# Neural-network predictions for known or invented materials

Formula, Symmetry, Theory, Hole mass [m_e]
Fr2GeI2Br2Cl2, P-1, ML-r²SCAN+rVV10, 1.54
SrTi₆Zn₂P₁₂O₄₂, P312, ML-r²SCAN+U, 26.5
Ba3AlS4Br, Pnma, ML-r²SCAN+rVV10, 1.84
Li₂Ac₂UTeO₁₀, C2/c, ML-r²SCAN, 4.3
Tl₂SeTe₂, R3c, ML-r²SCAN+rVV10, 0.49
Sr₃Ac₂Ta₆Si₂O₂₅, P2₁/c, ML-r²SCAN, 7.3
NaInGeSe₄, I222, ML-r²SCAN+rVV10, 1.02
SrY2O4, Cmcm, ML-r²SCAN, 3.13
KBrF, I4/mmm, ML-r²SCAN, 2.79
barium hexafluoridoplatinate(IV), P1̄, ML-r²SCAN, 7.9
BiCrGeO₆, P4₂nm, ML-r²SCAN+U, 7.0
ZnPO₃F·3H₂O, P1̄, ML-r²SCAN+U+rVV10, 9.7
Cs₂VTe₂S, C2/m, ML-r²SCAN+rVV10, 6.9
cadmium selenate, F4̄3m, ML-r²SCAN, 3.8
Y₂HfSe₅, Pnma, ML-r²SCAN, 0.56
MgHfS₂, P6₃/mmc, ML-r²SCAN, 0.40